# Output of a DFT surrogate for materials that may not exist (not simulated directly)

Formula; Functional; Remark; Index of refraction at 633 nm
a-Al₂₂.₆Zr₇.₄Ti₇.₁O₆₂.₉; ML-r²SCAN with HSE06's shift; "a learned potential made the glass; this method failed a lab check"; 1.95
amorphous In62Sn18Si15Hf5 oxide; ML-r²SCAN with HSE06's shift; "a learned potential made the glass; this method failed a lab check"; 2.00